Q: What does ML-r²SCAN with hybrid band edges give for a-Nd0.8B0.2O1.5 in contact with GaN (remark: a learned potential made the glass; this method failed a lab check; 4f levels left out)?
A: The electron barrier is 1.79 eV.

Task: estimate the ML-r²SCAN with hybrid band edges result for a-La0.8Sc0.2O1.5 in contact with 4H-SiC (remark: a learned potential made the glass; this method failed a lab check).
Answer: electron barrier 0.21 eV

Task: estimate the ML-r²SCAN with hybrid band edges result for amorphous Al0.9P0.1O1.6 on Ge7Sn (remark: a learned potential made the glass; this method failed a lab check).
Answer: electron barrier 3.45 eV

Task: estimate the ML-r²SCAN with hybrid band edges result for a-La0.8Zn0.2O1.4 in contact with 4H-SiC (remark: a learned potential made the glass; this method failed a lab check).
Answer: electron barrier -0.06 eV

Q: What does ML-r²SCAN with hybrid band edges give for a-Si0.7Lu0.3O1.13N0.48 in contact with Ge (remark: a learned potential made the glass; this method failed a lab check)?
A: The electron barrier is 3.25 eV.

Q: What does ML-r²SCAN with hybrid band edges give for a-Zn0.8Er0.2O1.1 in contact with GaN (remark: a learned potential made the glass; this method failed a lab check; 4f levels left out)?
A: The electron barrier is -0.33 eV.

Task: estimate the ML-r²SCAN with hybrid band edges result for a-Ge0.9Hf0.1O1.22N0.52 in contact with GaN (remark: a learned potential made the glass; this method failed a lab check).
Answer: electron barrier 0.78 eV

Q: What does ML-r²SCAN with hybrid band edges give for amorphous La0.7Sc0.3O1.5 on Si (remark: a learned potential made the glass; this method failed a lab check)?
A: The electron barrier is 1.82 eV.

Q: What does ML-r²SCAN with hybrid band edges give for a-Ti0.6Er0.4O1.8 in contact with single-layer MoTe2 (remark: a learned potential made the glass; this method failed a lab check; 4f levels left out)?
A: The electron barrier is 0.95 eV.

Task: estimate the ML-r²SCAN with hybrid band edges result for a-LaNbO4 in contact with Si (remark: a learned potential made the glass; this method failed a lab check).
Answer: electron barrier 1.05 eV

Task: estimate the ML-r²SCAN with hybrid band edges result for a-La0.6Ga0.4O1.5 in contact with GaN (remark: a learned potential made the glass; this method failed a lab check).
Answer: electron barrier 1.44 eV

Q: What does ML-r²SCAN with hybrid band edges give for amorphous La2O3 on monolayer WS2 (remark: a learned potential made the glass; this method failed a lab check)?
A: The electron barrier is 3.42 eV.

Task: estimate the ML-r²SCAN with hybrid band edges result for a-Bi0.7Si0.3O1.65 in contact with GaN (remark: a learned potential made the glass; this method failed a lab check).
Answer: electron barrier 0.81 eV

Q: What does ML-r²SCAN with hybrid band edges give for a-Mg0.8La0.2O1.9 in contact with single-layer MoS2 (remark: a learned potential made the glass; this method failed a lab check)?
A: The electron barrier is 3.22 eV.

Task: estimate the ML-r²SCAN with hybrid band edges result for a-Sc0.9Al0.1O1.5 in contact with Ge7Sn (remark: a learned potential made the glass; this method failed a lab check).
Answer: electron barrier 3.13 eV

Task: estimate the ML-r²SCAN with hybrid band edges result for a-Si0.9Al0.1O1.19N0.51 in contact with 4H-SiC (remark: a learned potential made the glass; this method failed a lab check).
Answer: electron barrier 2.31 eV

Task: estimate the ML-r²SCAN with hybrid band edges result for amorphous Ta0.7Lu0.3O2.2 on 4H-SiC (remark: a learned potential made the glass; this method failed a lab check).
Answer: electron barrier 0.36 eV

Q: What does ML-r²SCAN with hybrid band edges give for amorphous Sc0.6Zr0.4O1.46N0.16 on 4H-SiC (remark: a learned potential made the glass; this method failed a lab check)?
A: The electron barrier is 0.25 eV.

Q: What does ML-r²SCAN with hybrid band edges give for a-Hf0.6Y0.4O1.8 in contact with single-layer MoS2 (remark: a learned potential made the glass; this method failed a lab check)?
A: The electron barrier is 2.96 eV.

Q: What does ML-r²SCAN with hybrid band edges give for a-Al0.5Si0.5O1.27N0.32 in contact with GaP (remark: a learned potential made the glass; this method failed a lab check)?
A: The electron barrier is 2.44 eV.

Task: estimate the ML-r²SCAN with hybrid band edges result for amorphous Dy0.7Hf0.3O1.65 on monolayer WSe2 (remark: a learned potential made the glass; this method failed a lab check; 4f levels left out).
Answer: electron barrier 2.52 eV

Task: estimate the ML-r²SCAN with hybrid band edges result for a-Hf0.6Ga0.4O1.1N0.47 in contact with Ge (remark: a learned potential made the glass; this method failed a lab check).
Answer: electron barrier 1.75 eV

Task: estimate the ML-r²SCAN with hybrid band edges result for a-Ca0.8Si0.2Te1.2 in contact with 4H-SiC (remark: a learned potential made the glass; this method failed a lab check).
Answer: electron barrier 0.42 eV

Task: estimate the ML-r²SCAN with hybrid band edges result for a-B2Zn2O5 in contact with InAs (remark: a learned potential made the glass; this method failed a lab check).
Answer: electron barrier 2.96 eV

Q: What does ML-r²SCAN with hybrid band edges give for a-Zn0.6Zr0.4O1.4 in contact with GaN (remark: a learned potential made the glass; this method failed a lab check)?
A: The electron barrier is 0.65 eV.

Task: estimate the ML-r²SCAN with hybrid band edges result for amorphous La0.9Al0.1O0.91N0.39 on 4H-SiC (remark: a learned potential made the glass; this method failed a lab check).
Answer: electron barrier -0.28 eV

Q: What does ML-r²SCAN with hybrid band edges give for a-Si0.7Ba0.3O1.03N0.44 in contact with GaN (remark: a learned potential made the glass; this method failed a lab check)?
A: The electron barrier is 2.42 eV.

Task: estimate the ML-r²SCAN with hybrid band edges result for a-Ti0.7Zr0.3O2 in contact with GaN (remark: a learned potential made the glass; this method failed a lab check).
Answer: electron barrier 0.72 eV

Task: estimate the ML-r²SCAN with hybrid band edges result for amorphous Sn0.8Dy0.2O1.9 on 4H-SiC (remark: a learned potential made the glass; this method failed a lab check; 4f levels left out).
Answer: electron barrier -1.70 eV

Q: What does ML-r²SCAN with hybrid band edges give for a-Sc0.8Ta0.2O1.7 in contact with 4H-SiC (remark: a learned potential made the glass; this method failed a lab check)?
A: The electron barrier is 0.50 eV.

Task: estimate the ML-r²SCAN with hybrid band edges result for a-Be0.5Al0.5O0.76N0.33 in contact with Si (remark: a learned potential made the glass; this method failed a lab check).
Answer: electron barrier 1.80 eV

Q: What does ML-r²SCAN with hybrid band edges give for a-Ca0.6Al0.4O1.2 in contact with GaN (remark: a learned potential made the glass; this method failed a lab check)?
A: The electron barrier is 1.71 eV.